These calculated values have been blurred a little, so none is exact

c-Si, Zn_Si-As_Si pair
functional: approximate HSE06
binding energy (positive if they attract) (As_Si(+1) + Zn_Si(0) → As_Si–Zn_Si(+1)): 0.37 eV

BN in F-43m, cubic, V_N-Si_B pair
functional: approximate HSE06
transition level above valence band (0/-1): 3.99 eV

monoclinic HfO2 in P2_1/c, monoclinic, N_O-N_O pair
functional: approximate HSE06
remark: N_O–N_O(+6) may not be converged
transition level above valence band (+6/+4): 0.52 eV

diamond-cubic Ge, F_i-Al_Ge pair
functional: approximate HSE06
binding energy (positive if they attract) (between neutral defects): 1.31 eV

monoclinic ZrO2, V_O-Hf_Zr pair
functional: approximate HSE06
binding energy (positive if they attract) (Hf_Zr(0) + v_O(+2) → Hf_Zr–v_O(+2)): -0.3 eV

BeO in P63mc, Ge migration by the interstitial mechanism, wurtzite, charge +4
functional: approximate HSE06
remark: In r2SCAN another form that isn't compact lies up to 0.2 eV below the one that the barrier counts from
migration barrier (in all three dimensions): 2.66 eV

ordered zincblende SiGe, migration of the In interstitial, q=+1
functional: approximate r2SCAN
remark: In r2SCAN the search met a form with two or more host atoms on other elements' sites, 1.3 eV under the path's top
migration barrier (in all three dimensions): 0.89 eV

cubic GaAs, O_As-Cu_Ga pair
functional: approximate HSE06
binding energy (positive if they attract) (Cu_Ga(-1) + O_As(+1) → Cu_Ga–O_As(0)): 0.8 eV

β-Ga2O3, migration of the P interstitial, q=+5
functional: approximate r2SCAN
remark: In r2SCAN a form with the displaced host atom further from the guest, or the host further rearranged, lies up to 0.2 eV below the lowest compact form
migration barrier (along [0 1 0]): 2.54 eV

alpha-SnO, Y_Sn-Ga_Sn pair
functional: approximate HSE06
binding energy (positive if they attract) (Ga_Sn(+1) + Y_Sn(+1) → Ga_Sn–Y_Sn(+2)): 0.74 eV

wurtzite GaN in P6_3mc, hexagonal, V_Ga-Zn_Ga pair
functional: approximate HSE06
remark: Zn_Ga–v_Ga can rearrange into a lower defect
transition level above valence band (-2/-3): 2.23 eV

periclase (MgO), V_Mg-Na_Mg pair
functional: approximate HSE06
binding energy (positive if they attract) (Na_Mg(-1) + v_Mg(-1) → Na_Mg–v_Mg(-2)): -0.27 eV